Surrogate-model predictions

Compound, Space group, System, Theory, Remark, Result
monoclinic HfO2, P21/c, "Sc on Hf's site next to interstitial vanadium (V, which isn't a vacancy)", surrogate HSE06, -, "association energy (EF = Ev + Eg/2, positive means attraction) 0.85 eV"
4H-SiC, P63mc, nearest-neighbour configuration of K substituting for Si and As substituting for Si, ML-HSE06, shallow levels aren't counted, "0/-1 level, VBM-referenced 1.43 eV"
silicon, -, Cu_i-Mn_i pair, surrogate HSE06, shallow levels aren't counted, transition level for +1/0 relative to the VBM 0.7 eV
HfZrO4, Pc, "Si at a Zr site paired with a Mn_i interstitial, an ordered alloy", estimated HSE06, shallow levels aren't counted, ε(+5/+4) above the valence band maximum 0.92 eV
diamond, -, La_C-P_C complex, ML-HSE06, -, complex binding energy for total charge 0 0.23 eV
wurtzite AlN, -, La on Al's site next to a vacancy of Al, ML-HSE06, -, binding energy for all-neutral constituents 1.04 eV
rutile TiO2, -, complex of Al on the Ti site and a Hf_Ti substitution, ML-HSE06, shallow levels aren't counted, ε(0/-1) referenced to the valence band edge 0.36 eV
wurtzite ZnO, P63mc, nearest-neighbor pair of substitutional La on the Zn sublattice and Ag on the Zn site, estimated HSE06, -, equilibrium binding energy at mid-gap 0.54 eV
cuprite Cu2O, -, "silver in place of one copper atom next to an extra, interstitial nickel atom", ML-HSE06, shallow levels aren't counted, transition level above valence band (+1/0) 0.82 eV
wurtzite GaN, P63mc, silicon replacing a gallium atom beside silver on the gallium site, estimated HSE06, -, neutral-state association energy 3.03 eV
MgO, Fm-3m, one N atom in an interstitial position and the Cl-on-O substitution side by side, ML-estimated HSE06, shallow levels aren't counted, energy of the +2/+1 transition below the conduction band bottom 4.56 eV
"SiGe, ordered as zinc blende (the real alloy is random)", -, nearest-neighbor pair of nickel on the germanium site and substitutional gallium on the silicon sublattice, ML-estimated HSE06, -, binding energy (positive if they attract) (Ga_Si(-1) + Ni_Ge(-1) → Ga_Si–Ni_Ge(-2)) -0.15 eV
SiO2, P3221, "interstitially diffusing Sb [0], α-quartz", surrogate r2SCAN, -, diffusion barrier 0.69 eV
Ga2O3, -, "interstitially diffusing He [0], β-phase", ML-predicted r2SCAN, -, migration energy 0.56 eV
cubic Y2O3, Ia-3, complex of Fe at an Y site and Sn replacing an Y atom, ML-predicted HSE06, shallow levels aren't counted, ε(0/-2) referenced to the valence band edge 4.13 eV
monoclinic ZrO2, -, As_Zr-F_i pair, ML-estimated HSE06, shallow levels aren't counted, +1/0 charge-state transition energy above the VBM 1.04 eV